formula  symmetry  functional  CBM effective mass [m_e]
Ag1 F5 Ru1  No. 15  ML-DFT (r2SCAN)  19
H6 Ir1 K1 Sr1  No. 216  ML-DFT (r2SCAN)  0.7
Ag2 Al1 F5  No. 62  ML-DFT (r2SCAN)  0.5
Li1 O6 Ti1 W1 Zn1  No. 6  ML-r2SCAN+rVV10  2.2
As1 O12 P2 Pb3 Rb3  No. 10  ML-DFT (r2SCAN)  0.8
As1 H1 Rb2 Sn1  No. 11  ML-r2SCAN+rVV10  0.23
La1 Rb2 S4 Sc1  No. 10  ML-r2SCAN+rVV10  0.8
K3Ge3Se10  Fddd  ML-DFT (r2SCAN)  1.7
Cu1 Ni2 O3  No. 40  ML-r2SCAN+U  3
B1 Ba2 Cl1 O3  No. 164  ML-DFT (r2SCAN)  0.6
Ca4MnTe5  I-4  ML-r2SCAN+rVV10  1.5
F3 Fr1 Zn1  No. 166  ML-r2SCAN+U  0.4
K3Pb2NbS6  C2/m  ML-DFT (r2SCAN)  2.1
Co3 F28 Si1 Zn9  No. 44  ML-DFT (r2SCAN)  0.5
Ag1 Br4 Ge1 Li1  No. 71  ML-r2SCAN+rVV10  0.4
Ba3 Ge1 O5  No. 140  ML-r2SCAN+U  0.5